Surrogate-model predictions

Formula	Method	Remark	Work of separation [J/m²]
rhombohedral diyttrium carbide (10-14)/cubic lead selenide (110)	ML-r²SCAN+rVV10	this method failed a lab check: work of separation	1.67
monoclinic molybdenum dioxide (10-1)/antiperovskite Na3OCl(110)	ML-r²SCAN+rVV10	this method failed a lab check: work of separation	0.67
α-Ga(111)/hexagonal LiPd(0001)	ML-r²SCAN+rVV10	-	2.64
Pt3Sn(111) bonded to zirconium disilicide (001)	ML-r²SCAN+rVV10	this method has passed no lab check, and failed one on pairs that react	3.35
Fm-3m Pd(111) on I4/mmm In(001)	ML-r²SCAN+rVV10	-	3.13
cubic boron arsenide (111)B/benitoite-type BaTiSi3O9(0001)	ML-r²SCAN+rVV10	-	1.31
hexagonal niobium diboride (10-11)/tetragonal Mo3B2(110)	ML-r²SCAN+rVV10	-	5.31
tetragonal titanium trialuminide (101)/C15 YRh2(111)	ML-r²SCAN+rVV10	-	3.69
Pmmn CuTe(001) on P-3m1 Sm2O2Se(01-11)	ML-r²SCAN+rVV10	this method failed a lab check: work of separation	0.24
I41/amd YVO4(100) on Fm-3m GeTe(111)	ML-r²SCAN+rVV10	-	0.38
vanadium(110) bonded to Ca-terminated calcium zirconate (010)	ML-r²SCAN+rVV10	this method failed a lab check: a work of adhesion's change between two substrates	1.61
Pm-3m ErMg(110) on P6/mmm ScB2(10-11)	ML-r²SCAN+rVV10	-	2.66